Estimates for ideal, clean interfaces

a R-3c AlF3(01-12)/I-42m Ag2BaGeS4(001) stack was studied in estimated r2SCAN+rVV10, where its work of interfacial separation equals 0.86 J m⁻².
a Pnma TiSi(001)/Pnnm CuSe2(010) stack was studied in estimated r2SCAN+rVV10, where its work of interfacial separation equals 1.87 J m⁻².
Within estimated r2SCAN+rVV10, a P-4m2 Si3Ge(112) [diamond structure (110)]/Pnma NaMgF3(001) stack is found to have a work of interfacial separation of 0.9 J m⁻².
a Pbcn V2C(010)/P4/mmm NbIr(101) stack was studied in estimated r2SCAN+rVV10, where its work of interfacial separation equals 5.18 J m⁻².
Within estimated r2SCAN+rVV10, a P-6m2 WN(10-10)/Pm-3m YbIn(100) stack is found to have a work of interfacial separation of 2.23 J m⁻².
Within estimated r2SCAN+rVV10, an I4/mcm Mo5Ge3(101)/R-3c RhF3(01-12) stack (remark: this method failed a lab check: work of separation) is found to have a work of interfacial separation of 2.86 J m⁻².
I41/amd Sn(100) on Fm-3m Ag(100) was studied in estimated r2SCAN+rVV10, where its work of interfacial separation equals 1.62 J m⁻².
an I4_1/amd MoB(001)/Fm-3m NaH(100) stack was studied in estimated r2SCAN+rVV10 (remark: this method failed a lab check: work of separation), where its work of interfacial separation equals 0.95 J m⁻².